Task: estimate the ML-r2SCAN+rVV10 result for TlCaSeCl (R3m).
Answer: predicted band gap 2.7 eV

Task: estimate the ML-r2SCAN result for Bi2B8O15 (P21).
Answer: hole mass 4 m_e

Task: estimate the ML-r2SCAN, quasi-harmonic to first order result for orthorhombic PrScO$_{3}$.
Answer: mean linear thermal expansion at 300 K by r2SCAN 7 10⁻⁶/K

Task: estimate the ML-HSE06 result for ordered ThTe$_{1.5}$S$_{0.5}$ (Pm).
Answer: predicted band gap 0.5 eV

Task: estimate the ML-r2SCAN result for a film of TaSi$_{2}$ on ZnO(0001).
Answer: interface energy -0.2 J/m²

Task: estimate the ML-r2SCAN result for MgRh4Ir (C2/m).
Answer: plasma frequency 5.0 eV

Task: estimate the ML-r2SCAN+rVV10 result for LaSn$_{3}$(110) on top of TaSb$_{2}$(20-1) (remark: this method failed a lab check).
Answer: work of separation 1.4 J/m²

Q: What does ML-r2SCAN+rVV10 give for 1L α-In$_{2}$Se$_{3}$ (octahedral In down)/Al(100)?
A: The unrelaxed work of separation is 4.0 J/m².

Task: estimate the ML-r2SCAN result for BaMn$_{4}$O$_{8}$(0001) surface (R-3m).
Answer: surface energy 0.6 J/m²

Task: estimate the ML-r2SCAN result for Ca$_{8}$La$_{4}$Ir$_{3}$Au$_{3}$ (P2$_{1}$/m).
Answer: shear modulus 16 GPa

Q: What does ML-r2SCAN give for a neutral C vacancy (VC) in beta-C$_{3}$N$_{4}$ (carbon-rich environment)?
A: The defect formation energy is 3.4 eV.

Task: estimate the ML-r2SCAN+rVV10 result for Cs2Al4SiP6 (P-4m2).
Answer: bulk modulus 56 GPa